orthorhombic Ca6Co2In (Immm); ML-DFT-r2SCAN; B_0: 30.0 GPa
triclinic NiInHfS3 (P-1); ML-DFT-HSE06; predicted electronic band gap: 0.90 eV
monoclinic Cs2AgBiO3 (P21/m); ML-DFT-HSE06; predicted electronic band gap: 3.30 eV
monoclinic GdZr7O15F (Cm); ML-DFT-r2SCAN; hole effective mass m_h*: 5.0 m₀
triclinic CaBi2F12 (P-1); ML-r2SCAN+rVV10; enthalpy of formation: -2.51 eV atom⁻¹
CdAl3Sb3Te (Pmm2); ML-DFT-r2SCAN; enthalpy of formation: -0.31 eV atom⁻¹
monoclinic niobium monotelluride (NbTe) (C2), (130) face; ML-r2SCAN+rVV10; workfunction: 4.17 eV
orthorhombic Ba9Zn6Ge2O19 (Pbca); ML-DFT-r2SCAN (remark: without LO-TO splitting); maximum zone-center phonon frequency (no LO-TO splitting): 734 1/cm